Compound; Space group; System; Functional; Result
In7Rh9S24; C2/m; temperature: 300; ML-r2SCAN+rVV10; r2SCAN-BTE orientationally averaged lattice thermal conductivity at 300 K in the isotopically pure limit 7.7 W/mK
BaCd2V2O8; I41/acd; evaluated at temperature T = 300 K; ML-r2SCAN+U; lattice contribution to thermal conductivity in the isotopically pure limit 1.30 W/mK
BaMoS4; I41/a; at 300 K; ML-r²SCAN; lattice contribution to thermal conductivity in the isotopically pure limit 1.23 W/mK
La21Bi8AtO43; P1; evaluated at temperature T = 300 K; ML-r²SCAN; lattice contribution to thermal conductivity in the isotopically pure limit 1.66 W/mK
HfNF; Pmn21; evaluated at temperature T = 300 K; ML-r2SCAN+rVV10; lattice contribution to thermal conductivity in the isotopically pure limit 8.5 W/mK
CuAuF5; P-1; evaluated at temperature T = 300 K; ML-r²SCAN; lattice contribution to thermal conductivity in the isotopically pure limit 2.19 W/mK
Ba2La7TaO15; R-3m; temperature: 300; ML-r²SCAN; r2SCAN-BTE orientationally averaged lattice thermal conductivity at 300 K in the isotopically pure limit 2.24 W/mK
CsSi3As3; Pbam; temperature: 300; ML-r²SCAN; r2SCAN-BTE orientationally averaged lattice thermal conductivity at 300 K in the isotopically pure limit 2.31 W/mK
PrIn7Se20; R3m; evaluated at temperature T = 300 K; ML-r2SCAN+rVV10; lattice contribution to thermal conductivity in the isotopically pure limit 0.70 W/mK
K6H2Cl3F; C2/m; evaluated at temperature T = 300 K; ML-r2SCAN+rVV10; lattice contribution to thermal conductivity in the isotopically pure limit 1.40 W/mK
Si3BiAs3O15; P21/m; -; ML-r²SCAN; r2SCAN-BTE orientationally averaged lattice thermal conductivity at 300 K in the isotopically pure limit 2.92 W/mK
Cu3Zn2O5; P1; temperature: 300; ML-r²SCAN; r2SCAN-BTE orientationally averaged lattice thermal conductivity at 300 K in the isotopically pure limit 13.4 W/mK